Values estimated by a neural network for materials that may not exist.

When intermetallic NbNi2Zn6 (space group C2/m, monoclinic) is calculated with ML-r2SCAN, the ρλ along the worst axis is 20.3 ×10⁻¹⁶ Ω m². We ran ML-r2SCAN on intermetallic Sc4Co3Au (space group P4/mmm, tetragonal) and found that its ρλ along the worst axis is 19.3 ×10⁻¹⁶ Ω m².